# ML estimates

## monoclinic Ce2Ni5B4 in C2/m
ML-r2SCAN results
formation energy: -0.48 eV per atom

## YZnInTe3 in P1
ML-r2SCAN and r2SCAN+rVV10 results
electronic permittivity: 9.8

## monoclinic NaIn2GeAs(010) surface in P2_1/c
ML-r2SCAN+rVV10 results
surface energy: 0.65 J/m²

## amorphous 83.7GeO2-16.3Ta2O5 (mol%)
ML-HSE06 results
remark: a learned potential made the glass
predicted gap with tail states: 4.87 eV